Estimates, from a fitted model

# ML-estimated Debye temperature [K]; ML-estimated highest phonon frequency [meV]
Cr3Nd2Si5 is 411, 52.5
ZrCl0.95Br0.05O0.43 (R-3m) is 285, 68.7
LaPS4 is 269, 71.3
Ti0.06Ta0.94 is 257, 26.6
YFe1.64Ni0.36Si2 is 468, 50.3
Ho5H3O5N3 is 379, 226
LaP2Pd is 324, 41.1
La4Mn2P5 (P-3m1) is 300, 40.2